Learned estimates of DFT results for materials that may not exist (not simulated directly)

ML-r²SCAN+rVV10 run on AgCdInS3 (Cm) finished: directionally averaged lattice thermal conductivity κl at 300 K for a monoisotopic composition (Peierls–Boltzmann equation, r2SCAN) = 1.08 W/m-K